- LaMo(PO4)2(02-21) surface (P-3m1), from the bulk band edges: ML-r²SCAN+rVV10 IP 6.2 eV
- amorphous Si62Cu24La14 oxynitride with 14% N: ML-DFT (r2SCAN) (remark: a learned potential made the glass) static dielectric constant ε_0 9
- K8Rb5Cl13(001) surface (I41/amd): ML-r²SCAN+rVV10 specific surface energy 0.2 J m⁻²
- Cu15V9O32 (C2/m), neutral O vacancy, O-rich: ML-DFT (r2SCAN) formation energy 3.2 eV
- Gd2Mo4O15 (P21/c): ML-DFT (r2SCAN) ε(0) 9
- SiTeS4 (P1): ML-r²SCAN+rVV10 modulus of rigidity (G) 9 GPa
- Zr4CuGa (P4/mcc): ML-DFT (r2SCAN) formation energy -0.3 eV/atom
- La4PTe3 (R-3m), (01-12) surface: ML-r²SCAN+rVV10 specific surface energy 0.8 J m⁻²
- TiAs2O7 (P63/m), neutral vacancy on the As sublattice (V_{As}), As-rich growth conditions: ML-DFT (r2SCAN) formation energy 8.4 eV
- Zn in Al at 650 K: ML-DFT (r2SCAN) ΔG_seg at grain boundaries -0.2 eV
- BaHfN2(001)/Cu3VSe4(110) interface: ML-r²SCAN+rVV10 with HSE06 band edges VBO (film relative to the substrate) 0.6 eV
- Sb(0001) on TaB(101) (CrB structure): ML-r²SCAN+rVV10 (remark: this method failed a lab check) ideal work of separation 1.5 J m⁻²
- a-Si0.9Ta0.1O1.76N0.2 gate dielectric on Ge: ML-r²SCAN with hybrid band edges (remark: a learned potential made the glass; this method failed a lab check) conduction band offset (CBO, the insulator minus the semiconductor) 3.5 eV
- CoAuSe4 (Cmcm): ML-DFT (r2SCAN) unscreened plasma frequency 2.0 eV
- K5Li2Te2 (P4/nmm): ML-DFT (r2SCAN) unscreened plasma frequency 2.2 eV
- ZrW2(100) contact on monoclinic HfZrO4(102) [ferroelectric hafnia (210)]: ML-r²SCAN+rVV10 with HSE06 band edges (remark: this method failed a lab check) electron barrier height 1.4 eV
- amorphous Al0.86P0.14Ox: ML-r²SCAN+rVV10 (remark: a learned potential made the glass) formation energy per atom -3.1 eV/atom
- NaCoHP2O7 (P1): ML-r²SCAN+U electron effective mass m* 37 m_0
- NiPt2Te3(20-1) surface (C2/m): ML-DFT (r2SCAN) work function φ 4.7 eV
- CdMnO2 (Pna21), F on O's site: an ML model of the study of a defect (r²SCAN+rVV10, against HSE06's band edges, with one trapped carrier's self-interaction removed) (remark: further charges may be stable) formation energy of the defect with the Fermi level at mid-gap, under growth conditions that favour it -0.3 eV
- a-La0.6Sc0.4O1.5 gate dielectric on GaN: ML-r²SCAN with hybrid band edges (remark: a learned potential made the glass; this method failed a lab check) conduction band offset (CBO, the insulator minus the semiconductor) 1.7 eV
- Mg2WSe5 (Pna21): ML-DD-RSH-CAM with spin-orbit coupling estimated energy gap 1.1 eV
- Ag3TaSSe3 (P1), Ag_{i} migration, ion charge: 1, path: the easiest: ML-HSE06 on a learned potential's paths barrier height for migration 0.2 eV
- LaPrSO2 (P-1): ML-hybrid DFT (HSE06) high-frequency relative permittivity 4.6
- TaIr4Ge (Cmce): ML-DFT (r2SCAN) estimated energy gap 0.0 eV
- Mg4Hg2Ge4Te9Se(100) surface (P-1): ML-RPBE ΔE_H (RPBE) 0.7 eV
- KBS2O8 (P4/ncc), (100) surface: ML-r²SCAN+rVV10 IP 8.4 eV
- MgIn2Se4 (Fd-3m): ML-DFT (r2SCAN) effective mass of holes 1.2 m_0
- Pb2AlNbO6 (I4/m): ML-DFT (r2SCAN) electron effective mass m* 0.6 m_0
- Sn4MoWF16 (P-1): ML-hybrid DFT (HSE06) estimated energy gap 2.2 eV
- AlxGa1−xSb (x = 0.25)/InP heterojunction (substrate: GaSb(001)): ML-HSE06 with spin–orbit coupling (remark: this method failed a lab check) VBO (first layer relative to the second layer) 0.7 eV
- GaAlSbP (R3m): ML-DFT (r2SCAN) (remark: without LO-TO splitting) highest Γ-point phonon frequency 401 cm^-1